Machine-learning estimates, not calculations

According to estimated HSE06, Ga on Ge's site next to Sb on Ge's site in diamond-cubic Ge in Fd-3m has a binding energy (neutral defects, positive = bound) of 1.19 eV.

At the estimated HSE06 level, the Cl_{O}-V_{O} complex in bixbyite In2O3 in Ia-3, No. 206 shows a binding energy (Cl_{O} (q = +1) + V_{O} (q = +2) -> (Cl_{O}–V_{O}) (q = +3), positive = bound) of -0.49 eV.

According to estimated HSE06, the C_{N}-Sn_{Si} complex in beta-Si3N4 in P63/m, No. 176 has a binding energy (C_{N} (q = +1) + Sn_{Si} (q = 0) -> (C_{N}–Sn_{Si}) (q = +1), positive = bound) of 0.32 eV.

At the ML-HSE06 level, the Li_{Hf}-V_{Zr} complex in ZrHfO4 in Pc, No. 7 (compositionally ordered alloy) shows a binding energy (neutral defects, positive = bound) of 1.41 eV.

At the ML-predicted HSE06 level, the Fe_{Ga}-Nb_{Ga} complex in monoclinic Ga2O3 shows a binding energy (Fe_{Ga} (q = 0) + Nb_{Ga} (q = +2) -> (Fe_{Ga}–Nb_{Ga}) (q = +2), positive = bound) of 0.1 eV.

At the estimated HSE06 level, the Sb_{Ga}-Sb_{Ga} complex in GaAs shows a binding energy (Sb_{Ga} (q = +2) + Sb_{Ga} (q = +2) + 2 e⁻ -> (Sb_{Ga}–Sb_{Ga}) (q = +2), positive = bound) of -0.54 eV.

According to ML-predicted HSE06, the Se_{Si}-Cu_{i} complex in Si has a binding energy (neutral defects, positive = bound) of 0.78 eV.

According to ML-HSE06, the Re_{Al}-W_{Al} complex in AlN has a binding energy (Re_{Al} (q = 0) + W_{Al} (q = +1) -> (Re_{Al}–W_{Al}) (q = +1), positive = bound) of 0.71 eV.

At the surrogate HSE06 level, the In_{Hf}-N_{i} complex in m-HfO2 shows a binding energy (In_{Hf} (q = -1) + N_{i} (q = +1) -> (In_{Hf}–N_{i}) (q = 0), positive = bound) of 0.59 eV.

According to ML-estimated HSE06, the B_{Al}-F_{O} complex in α-Al2O3 in R-3c, No. 167 has a binding energy (p-type limit, E_F = E_v, positive = bound) of -0.08 eV.

According to ML-predicted HSE06, the Ca_{Ga}-Cu_{Ga} complex in GaN has a binding energy (Ca_{Ga} (q = +1) + Cu_{Ga} (q = 0) -> (Ca_{Ga}–Cu_{Ga}) (q = +1), positive = bound) of 0.74 eV.

At the ML-predicted HSE06 level, Mg on Si's site next to Sn on Ge's site in zinc-blende SiGe in F-43m (an ordered alloy) shows a binding energy (Mg_{Si} (q = 0) + Sn_{Ge} (q = 0) -> (Mg_{Si}–Sn_{Ge}) (q = 0), positive = bound) of 0.32 eV.

According to estimated HSE06, La on Sc's site next to interstitial N in cubic Sc2O3 in Ia-3 has a binding energy (La_{Sc} (q = 0) + N_{i} (q = -3) -> (La_{Sc}–N_{i}) (q = -3), positive = bound) of 0.67 eV.

According to ML-HSE06, the F_{O}-F_{i} complex in ZnO has a binding energy (F_{O} (q = +1) + F_{i} (q = -1) -> (F_{O}–F_{i}) (q = 0), positive = bound) of 1.1 eV.

According to ML-HSE06, the B_{Al}-Ga_{O} complex in rhombohedral perovskite AlLaO3 has a binding energy (B_{Al} (q = 0) + Ga_{O} (q = -1) -> (B_{Al}–Ga_{O}) (q = -1), positive = bound) of 1.23 eV.

At the surrogate HSE06 level, the Ge_{Zr}-N_{i} complex in monoclinic ZrO2 in P21/c, No. 14 shows a binding energy (Ge_{Zr} (q = 0) + N_{i} (q = +2) -> (Ge_{Zr}–N_{i}) (q = +2), positive = bound) of 0.99 eV.

At the surrogate HSE06 level, I on O's site next to interstitial Hf in HfSiO4 in I41/amd shows a binding energy (I_{O} (q = -1) + Hf_{i} (q = -2) -> (I_{O}–Hf_{i}) (q = -3), positive = bound) of 0.76 eV.

At the ML-HSE06 level, the B_{Si}-F_{C} complex in 4H-SiC shows a binding energy (n-type limit, E_F = E_c, positive = bound) of 1.25 eV.

At the ML-HSE06 level, the H_{i}-Na_{i} complex in quartz (SiO2) in P3221, No. 154 shows a binding energy (H_{i} (q = +1) + Na_{i} (q = +1) -> (H_{i}–Na_{i}) (q = +2), positive = bound) of -1.13 eV.

At the ML-predicted HSE06 level, the F_{N}-Zr_{B} complex in h-BN shows a binding energy (F_{N} (q = 0) + Zr_{B} (q = +1) -> (F_{N}–Zr_{B}) (q = +1), positive = bound) of 2.83 eV.

According to estimated HSE06, the C_{In}-Nb_{In} complex in CuAu-I ordered GaInAs2 (compositionally ordered alloy) has a binding energy (C_{In} (q = +1) + Nb_{In} (q = 0) -> (C_{In}–Nb_{In}) (q = +1), positive = bound) of 0.2 eV.

At the ML-HSE06 level, Pt on C's site next to S on C's site in C in Fd-3m shows a binding energy (Pt_{C} (q = 0) + S_{C} (q = +2) -> (Pt_{C}–S_{C}) (q = +2), positive = bound) of 1.07 eV.

At the ML-predicted HSE06 level, the Ca_{Mo}-W_{Mo} complex in molybdenite (MoS2) in P63/mmc, No. 194 shows a binding energy (neutral defects, positive = bound) of 0.1 eV.

At the estimated HSE06 level, a Zn-on-W substitution paired with interstitial vanadium in 2H-WSe2 shows a binding energy (Zn_{W} (q = -2) + vanadium_{i} (q = +1) -> (Zn_{W}–vanadium_{i}) (q = -1), positive = bound) of 2.32 eV.